Estimates, from a fitted model

# ML-estimated hardness [GPa]; ML-estimated Debye θ [kelvins]
HSTl: 0.47 124
Ag0.95Ni0.05: 1.7 232
zirconium phosphide (Zr5P3): 10 358
Al-Cu-Os compound Al9CuOs10: 9 434
CeBNi3 (No. 221): 6.9 315
Zr0.85Pt0.15Co: 9 331
Ba2.94Cu0.06Y4O9: 7.4 398
Cr-Co-Ni-Ir compound Cr3Co3Ni3Ir: 2.6 449